Estimates, from a fitted model

ML-estimated tensile modulus [gigapascals]:
titanium hafnium indium nitride (Ti₃Hf₂In₃N₂): 193
chromium oxide (CrO): 161
MnNb: 228
Ca3In2Ge3O12: 169
neodymium zirconium manganese telluride (Nd₆Zr₆Mn₂Te₂₃): 54
Na2SiN2: 119
ZrMg2: 89
HoCr4Nb2Ta3O20: 251